ML-r2SCAN gives Hf5CoSn3 [P63/mcm] (remark: without LO-TO splitting) a highest optical phonon frequency at Γ of 232 cm^-1.

ML-r²SCANh gives HI3LiO10Sb [P-1, no. 2] (remark: without LO-TO splitting) a highest optical phonon frequency at Γ of 2917 cm^-1.

ML-r²SCAN+rVV10 gives LaHBr2 [P63/mmc] (remark: without LO-TO splitting) a highest optical phonon frequency at Γ of 1020 cm^-1.

ML-r2SCAN gives Cs2AgGaF6 (cesium silver gallium fluoride) [Fm-3m, no. 225] (remark: without LO-TO splitting) a highest optical phonon frequency at Γ of 518 cm^-1.

ML-r²SCAN+U predicts that Ge4O14Sr2Zn2Zr [C2/m, no. 12] (remark: without LO-TO splitting) has a highest optical phonon frequency at Γ of 865 cm^-1.

ML-r²SCAN+U predicts that Pr4Ti2Mn2Ni3O16 [Cc] (remark: without LO-TO splitting) has a highest optical phonon frequency at Γ of 729 cm^-1.

ML-r²SCAN+rVV10 predicts that GdIn13Se21 [P3] (remark: without LO-TO splitting) has a highest optical phonon frequency at Γ of 227 cm^-1.

ML-r²SCAN+U predicts that F9FeLiMnSc [P2_1, no. 4] (remark: without LO-TO splitting) has a highest optical phonon frequency at Γ of 592 cm^-1.

ML-r²SCAN+rVV10 gives Li6NiSe8Si3Te3 [P-1, no. 2] (remark: without LO-TO splitting) a highest optical phonon frequency at Γ of 497 cm^-1.

ML-r2SCAN predicts that Te6Sn5 [C2/c] (remark: without LO-TO splitting) has a highest optical phonon frequency at Γ of 139 cm^-1.

ML-PBE0 predicts that Ca3AgO4 [Cmmm] (remark: without LO-TO splitting) has a highest optical phonon frequency at Γ of 497 cm^-1.

ML-r²SCAN+rVV10 gives Ga2Ge2O7 [C2/c, no. 15] (remark: without LO-TO splitting) a highest optical phonon frequency at Γ of 973 cm^-1.